These notes report only estimates from a machine-learned model of what the named methods would give, not calculations or measurements. Some random noise has been added.

Going by estimated hybrid DFT (HSE06), the complex binding energy (isolated defects minus complex) for neutral pair from neutral constituents for a Li–Ta defect pair (Li_i–Ta_i) in cuprite (Cu2O) should be 1.2 eV.
In estimated hybrid DFT (HSE06), the binding energy (positive if they attract) (between neutral defects) associated with a vacancy of O next to Nb on Al's site in rhombohedral LaAlO3 (R-3c) is about -0.01 eV.
At the estimated hybrid DFT (HSE06) level, the pairwise binding energy for one tungsten atom adsorbed on the sheet next to the phosphorus-on-Se substitution in 1L WSe₂ (remark: all defects neutral) is about 0.85 eV.
What does estimated hybrid DFT (HSE06) give for the association energy (energy released on pairing) for neutral pair from neutral constituents of Ag_Si-Mg_Si in alpha-quartz SiO2 (No. 154)? 0.39 eV.
The table lists the estimated hybrid DFT (HSE06) association energy for neutral pair from neutral constituents (positive if bound) for a complex of a chromium interstitial and a lithium interstitial in 4H-SiC (P6_3mc, hexagonal) as 0.9 eV.
This section concerns the Ru$_{\mathrm{Zn}}$–V$_{\mathrm{Zn}}$ center in zinc-blende ZnTe, whose pair binding energy (neutral defects, positive if bound) in estimated hybrid DFT (HSE06) is 1.8 eV.
The estimated hybrid DFT (HSE06) data give the binding energy of the complex for neutral defects (> 0 is attractive) for the cobalt–zinc complex (Co_Zn–Znᵢ) in ZnSe as 1.9 eV.
With exchange and correlation described by estimated hybrid DFT (HSE06), the binding energy (positive if they attract) (between neutral defects) for a defect pair of interstitial N and As incorporated on the O sublattice in monoclinic ZrO2 (P2_1/c, No. 14) is about 3.44 eV.
Estimated hybrid DFT (HSE06) predicts the binding energy (positive if they attract) (between neutral defects) for interstitial Co next to interstitial Ta in CuAu-I ordered InGaAs2 (P-4m2, an ordered alloy) to be 1.51 eV.
For the E_bind (> 0 is attractive) for neutral defects for the P_Si-Co_i associate in 4H-silicon carbide, the estimated hybrid DFT (HSE06) value is 1.71 eV.
